Estimates, from a fitted model

# ML-estimated band gap E_g [eV]; ML-estimated shear modulus [gigapascals]; ML-estimated total thermal conductivity [W m⁻¹ K⁻¹]; ML-estimated formation enthalpy [eV/atom]; ML-estimated volume per atom [Å³]
Cu2ZnSn0.71Si0.29S4: 1.76, 31, 2.6, -0.61, 19.42
barium manganese oxide BaMn<sub>2</sub>O<sub>2</sub>: 1.23, 47, 2.6, -2.01, 15.78
CsLa<sub>3</sub>O<sub>14</sub>W<sub>3</sub>: 3.97, 38, 2.1, -2.92, 14.57
RbZnSbSe<sub>3</sub>: 1.75, 11, 0.66, -0.77, 29.8
Na4O3Cl2: 4.13, 14, 2.0, -1.38, 16.74
Al2W0.02Te0.98O6: 4.75, 150, 24, -2.48, 9.54
Rb0.1Tl0.9PbI3 (Cmcm): 2.24, 7.4, 0.26, -0.68, 41.0
K5NaBiI9: 2.39, 6.1, 0.32, -1.26, 42.3
CuMg<sub>0.25</sub>Cd<sub>0.75</sub>InSe<sub>3</sub>: 1.46, 19, 1.6, -0.63, 25.4
Rb<sub>2</sub>Ba(SeO<sub>3</sub>)<sub>2</sub>: 4.91, 15, 1.0, -1.88, 19.24
manganese nitride MnN<sub>4</sub> (P-1): 3.31, 23, 6.0, 0.39, 13.18
rubidium yttrium mercury selenide RbYHgSe<sub>3</sub>: 2.44, 17, 0.72, -1.39, 29.2
CsPPbCl<sub>6</sub>: 3.70, 6.6, 0.45, -1.27, 30.1
P<sub>0.8</sub>Ta<sub>0.2</sub>Tl<sub>2</sub>AgS<sub>4</sub>: 2.18, 10, 0.35, -0.42, 24.7
Ge<sub>0.91</sub>Sn<sub>0.09</sub>: 0.49, 44, 7.0, 0.00, 23.5
Rb<sub>4</sub>H<sub>2</sub>P<sub>4</sub>O<sub>13</sub>: 7.30, 15, 1.2, -2.36, 15.34
RuSb<sub>0.8</sub>O<sub>1.2</sub>: 0.99, 60, 6.0, -0.94, 14.30
calcium strontium magnesium antimonide Ca<sub>0.6</sub>Sr<sub>1.4</sub>MgSb<sub>2</sub>: 1.08, 23, 1.1, -1.02, 32.0
Cu<sub>2</sub>CdGeS<sub>3.6</sub>Se<sub>0.4</sub>: 1.90, 27, 1.6, -0.51, 20.2
CuBa0.952S0.952N0.952Br0.048: 1.21, 27, 1.9, -0.84, 20.3
Ba3AlSn0.05Sb2.95: 0.80, 18, 0.80, -1.04, 37.9
barium thallium silver sulfide Ba<sub>2</sub>TlAg<sub>3</sub>S<sub>5</sub>: 1.54, 19, 0.40, -1.00, 25.0
CuGeAsO (R3m): 1.12, 24, 4.4, -0.61, 17.40
aluminium orthovanadate (AlVO<sub>4</sub>) (P4<sub>2</sub>/mnm): 3.00, 90, 5.3, -2.81, 10.30
RbTiP<sub>0.85</sub>As<sub>0.15</sub>O<sub>5</sub>: 3.32, 52, 2.1, -2.78, 13.95
Li2ZrTe0.94Se0.06O6: 3.94, 90, 4.2, -2.36, 10.66
MoO1.4Se0.6 (P63/mmc): 1.56, 61, 22, -1.66, 13.70
RbSiSbS<sub>5</sub>: 2.49, 12, 0.9, -0.79, 26.4
Zn<sub>0.1</sub>Ga<sub>0.9</sub>Sb<sub>0.8</sub>Te<sub>0.2</sub>: 0.89, 31, 5.9, -0.27, 28.4
In<sub>4</sub>(SeTe)<sub>3</sub>: 1.34, 12, 0.9, -0.53, 32.9
Li3ScBr6: 4.34, 11, 0.9, -1.88, 25.2
Cs2NaGaCl6: 5.31, 11, 0.8, -2.01, 28.2